Estimated by a model fitted to DFT

{"formula": "wurtzite GaN", "case": "Hf in place of one Ga atom paired with a N vacancy", "xc": "estimated HSE06", "neutral binding energy [eV]": 1.17}
{"formula": "molybdenite (MoS2)", "sg": "P63/mmc", "case": "La on Mo's site next to Zn on Mo's site", "xc": "ML-predicted HSE06", "fixed-charge binding energy for La_Mo(-1) + Zn_Mo(-2) → La_Mo–Zn_Mo(-3) [eV]": -0.11}
{"formula": "baddeleyite-type HfO2", "case": "single Y atom replacing Hf adjacent to Se occupying one O site", "xc": "estimated HSE06", "neutral binding energy [eV]": 1.63}
{"formula": "InGaZnO4", "sg": "P2/m", "case": "Ca atom occupying a Zn site paired with Ca at a Zn site, an ordered alloy", "xc": "ML-HSE06", "stabilization energy of the pair in Ca_Zn(0) + Ca_Zn(+1) → Ca_Zn–Ca_Zn(+1) [eV]": 0.07}
{"formula": "θ-Al2O3", "case": "nearest-neighbour pair of P substituting for Al and C occupying one Al site", "xc": "surrogate HSE06", "energy gain upon C_Al(+1) + P_Al(+2) → C_Al–P_Al(+3) [eV]": -0.1}
{"formula": "HfZrO4", "sg": "Pc", "case": "Ge on Zr's site next to Se on O's site, an ordered alloy", "xc": "estimated HSE06", "binding energy (positive if they attract) (Ge_Zr(0) + Se_O(+4) → Ge_Zr–Se_O(+4)) [eV]": 1.72}
{"formula": "m-ZrO2", "case": "Hf_Zr substitutional defect adjacent to the Zn_Zr substitutional defect", "xc": "ML-HSE06", "binding energy (positive if they attract) (Hf_Zr(0) + Zn_Zr(0) → Hf_Zr–Zn_Zr(0)) [eV]": 0.07}
{"formula": "diamond cubic Si", "sg": "Fd-3m", "case": "S on Si's site next to interstitial Cu", "xc": "ML-predicted HSE06", "E_B (neutral) [eV]": 1.14}
{"formula": "rock-salt MgO", "case": "Sn at a site normally held by Mg as a nearest neighbour of C on the O sublattice", "xc": "ML-HSE06", "binding energy, neutral complex from neutral partners [eV]": 5}
{"formula": "fluorite CaF2", "case": "K_i defect in the first coordination shell of Re occupying one Ca site", "xc": "estimated HSE06", "binding energy of the 0 complex [eV]": 1.04}
{"formula": "α-quartz SiO2", "sg": "P3221", "case": "Ag occupying one Si site directly beside one Ge atom in place of a host Si atom", "xc": "surrogate HSE06", "E_B (neutral) [eV]": 0.28}
{"formula": "bulk 2H-WS2", "case": "O_S-Be_i complex", "xc": "surrogate HSE06", "binding energy (positive if they attract) (between neutral defects) [eV]": 0.27}